Estimates, from a fitted model

Each compound, then its ML-estimated average atomic volume [Å³]
Ba2Cu2AlH12 = 11.40
LaNi2Sn2 = 20.3
CuF3 = 11.37
TbVSi3 = 16.29
Ba9Cu2Cr4O14 = 17.04
H15PdRuN5Cl5 (Pna21) = 11.65
CaYbO3 = 13.45
Ba2Co3Ni6Ge13 = 16.19
Ca2DyReO6 = 12.82
SrZnSF (P4/nmm) = 18.21
CsLiCrO4 = 17.73
Ba2Ni2O2SeS = 19.74
Tb3SiH3 = 16.53
Rb3As2Au3 = 29.7
K2O20P4W3 = 14.01
La2Mn3Pd9As7 = 17.34
Sb3Pb2Cl = 30.3
CdH6C2BrFN (P2_1/c) = 11.81
Zn4Se6H2Mo2O23 = 13.45
SnH6C4S2O2 = 12.88
Rb6Tl21S34Cl = 27.9
Rb3Y5P6O24 = 14.70
WP3H9C3O3 (P2_1/m) = 11.99
C7H5Cl5.16K0.84OSb (P2_1/m) = 16.74
NbIn2 = 21.1
VP2Gd18C6Cl3 = 23.1
Cl5Cs3Fe = 33.6
Li2NdN5O15 = 12.08
Rb2Al3CuSe6 = 27.6
La6CrBr10 (P41) = 32.7
ZnCr3Ag2F13 = 12.85
SrTbCuO3 = 16.06